ML estimates (not calculations):

With ML-DD-RSH-CAM, we obtain for the Mo_Zn defect in Zn2MoTc2N6 (#8) (remark: further charges may be stable) a trap depth E_c − E_t (0/+) of 0.25 eV.
Calculations on the C_O defect in 2H-AgAlO2 with ML-HSE (remark: further charges may be stable) yield a trap depth E_c − E_t (0/+) of 1.94 eV.
With ML-HSE, we obtain for the Cl_O defect in TbBi2O4Br (#123) (remark: further charges may be stable; 4f levels left out) a trap depth E_c − E_t (0/+) of 0.00 eV.
With ML-HSE, we obtain for the Tm_Ba defect in BaCu2O2 (#141) (remark: further charges may be stable; 4f levels left out) a trap depth E_c − E_t (0/+) of 0.09 eV.
Calculations on the H_i defect in BaIn2O4 (#14) with ML-r2SCAN with HSE06 band edges (remark: further charges may be stable) yield a trap depth E_c − E_t (0/+) of 0.00 eV.
Calculations on Te on Sb's site in Be2Ge2Sb3P (C2) with ML-r2SCAN with HSE06 band edges (remark: further charges may be stable) yield a trap depth E_c − E_t (0/+) of 0.01 eV.
Calculations on the Rh_Zn defect in BaZnAsF (#129) with ML-r2SCAN with HSE06 band edges (remark: further charges may be stable) yield a trap depth E_c − E_t (0/+) of 0.69 eV.
Calculations on the V_Al defect in IrAlTe (#198) with ML-DD-RSH-CAM (remark: further charges may be stable) yield a trap depth E_c − E_t (0/+) of 0.84 eV.
With ML-HSE, we obtain for the Pd_Zn defect in Mg2ZnO3 (#36) (remark: further charges may be stable) a trap depth E_c − E_t (0/+) of 2.79 eV.
Calculations on the H_i defect in InGaO3 (#194) with ML-r2SCAN with HSE06 band edges (remark: further charges may be stable) yield a trap depth E_c − E_t (0/+) of 0.00 eV.
With ML-r2SCAN with HSE06 band edges, we obtain for the La_Ca defect in CaPdP2O7 (#74) (remark: further charges may be stable) a trap depth E_c − E_t (0/+) of 0.57 eV.
With ML-HSE, we obtain for the Si_As defect in CdGa2GeAs4 (#121) (remark: further charges may be stable) a trap depth E_c − E_t (0/+) of 0.90 eV.
With ML-HSE, we obtain for the Al_Sc defect in ScF3 (#221) (remark: further charges may be stable) a trap depth E_c − E_t (0/+) of 7.06 eV.
Calculations on the P_Cd defect in CdSnP2 (#122) with ML-DD-RSH-CAM (remark: further charges may be stable) yield a trap depth E_c − E_t (0/+) of 0.16 eV.
With ML-HSE, we obtain for the O_i defect in Lu2(HPO3)3 (#62) (remark: further charges may be stable) a trap depth E_c − E_t (0/+) of 6.18 eV.
Calculations on Al on Sr's site in SrAl2O4 (P21/m) with ML-HSE (remark: further charges may be stable) yield a trap depth E_c − E_t (0/+) of 2.02 eV.